Machine-learning estimates, not calculations

| Formula | Case | Functional | Remark | Result |
|---|---|---|---|---|
| monoclinic ZrO2 | Li on Zr's site next to Sc on Zr's site | ML-HSE06 | - | binding energy (positive if they attract) (Li_Zr(0) + Sc_Zr(-1) → Li_Zr–Sc_Zr(-1)) 0.48 eV |
| bulk 2H-WSe2 | In at a W site next to Mg replacing a W atom | ML-estimated HSE06 | shallow levels aren't counted | transition level above valence band (0/-1) 0.35 eV |
| corundum (Al2O3) | Ge on Al's site next to interstitial Na | ML-HSE06 | - | binding energy for Ge_Al(+1) + Na_i(+1) → Ge_Al–Na_i(+2) -0.36 eV |
| hexagonal GaN | complex of Mo at a Ga site and an extra, interstitial Be atom | estimated HSE06 | - | binding energy of the complex formed via Mo_Ga(0) + Be_i(+2) + e⁻ → Mo_Ga–Be_i(+1) 1.03 eV |